Machine-learning estimates for possibly hypothetical materials:

formula	space group	functional	remark	estimated band gap [eV]
I6 Pt1 V1	P-31m	ML-HSE06	-	1.5
Cd7(SeH)Se6Cl	P21/m	ML-HSE06+D3	-	1.8
In16Ga16CuSb32Pd	P-31m	ML-HSE06	-	0.0
Li5MgTa2AgTe9	Cm	ML-HSE06	-	1.8
CuAlSi2P4	I-4	ML-DD-r2SCANH with spin-orbit coupling	-	1.6
ordered Zr0.25Ti0.75O2	P2	ML-HSE06	-	4.3
Ag4 Cd2 Ge3 Sb1	P-4m2	ML-HSE06	-	0.0
Dy2 O5 Pd2	P42/m	ML-HSE06	4f levels left out	2.9
Cr1 Rb1 S3 U1	Cmcm	ML-HSE06	-	0.0
RhICl2	C2/m	ML-HSE06	-	2.4
HgZn3(NH2)2F6	Pmn21	ML-HSE06	-	3.9
Al2 B2 Cd1 O7	P-1	ML-GW (G₀W₀@HSE06)	-	7.4
AgZn2GaSe2S2	Pm	ML-HSE06	-	1.1
As7 C1 S32 Sc7 Si1	P1	ML-HSE06	-	2.3
lutetium scandate	P63cm	an ML model of an optimally tuned hybrid with spin-orbit coupling	-	5.6
Ge2 O6 Tc1	P21212	ML-HSE06	-	2.9
Cs3K2Sr2Ta2O8F3	C2/m	ML-HSE06	-	5.4
thiospinel MnSc2S4	-	ML-HSE06	-	2.3
Co2 F10 O2 Pd1 V1	Cmce	ML-HSE06	-	2.2
Br12 Cd1 Ge2 Mn2 Pb1	C2/m	ML-HSE06	-	3.2
C3 Ca4 Hf1 O32 P8	P-1	ML-HSE06	-	6.5
Na1 O2 Tl1	R-3m	ML-DD-r2SCANH with spin-orbit coupling	-	2.4
SnCl4·8H2O	C2/c	ML-HSE06	-	5.0
In1 N3	P-43m	ML-HSE06	-	2.2